# Learned estimates of DFT results

ML-r2SCAN+rVV10 with HSE06 band edges run on IrO2(110) contact to PtGeSe(010) (remark: this method failed a lab check) finished: electron barrier height = 0.3 eV
ML-r2SCAN+rVV10 with HSE06 band edges run on As(0001) contact to LaSb5O12(10-14) (remark: this method failed a lab check) finished: electron barrier height = 1.6 eV
ML-r2SCAN+rVV10 with HSE06 band edges run on Cu(111) contact to Ba2ZnBi2(010) (remark: this method failed a lab check) finished: electron barrier height = 0.0 eV
ML-r2SCAN+rVV10 with HSE06 band edges run on PtTe(0001) contact to HfSiO4(110) (remark: this method failed a lab check) finished: electron barrier height = 2.7 eV